Estimates, from a fitted model

# ML-estimated band gap [eV]; ML-estimated polycrystalline bulk modulus [GPa]; ML-estimated formation enthalpy [eV per atom]
C2/m K2Cr0.06Ir0.94Se3 is 0.9 28 -0.83
PbTe0.2Se0.8 is 0.19 49 -0.46
Sn0.04Ge0.96TePbO6 is 3.7 110 -1.48
Li2Mn3S4O12 is 5.0 45 -1.80
MnBaAs2 is 0.55 49 -0.86
CsIn5Hg4Se12 is 1.5 26 -0.57
Li0.1Ni0.9O is 3.8 180 -1.33
CuCS0.98O0.02N is 3.8 38 0.16
P2Au is 1.0 90 -0.13
MgS0.95O0.05 is 5.3 78 -1.78
CsDy2AgSe4 is 1.8 46 -1.67
P63/mmc SrReH9 is 3.7 26 -0.22
GeS0.8Se0.2 is 1.5 38 -0.34
La5FeGaS10 is 1.7 64 -2.06
DyReO4 is 0.52 170 -2.69
K12OsC4O is 1.2 19 -0.15
Ca5O15Ta4 is 4.5 140 -3.31
Rb2HfSe3 is 1.9 20 -1.53
Dy0.04Tb1.96Te3 is 0.76 56 -1.61
Hg0.02Zn0.98Te is 2.1 50 -0.58
Mg0.38Cd0.62ZnCu4Ge2Se8 is 1.4 65 -0.46
MgTl6Hg3Ge3S13 is 2.1 29 -0.47
Rb5La3TeS6 is 2.9 29 -1.89
SnSb1.43Bi0.57Te4 is 0.28 34 -0.23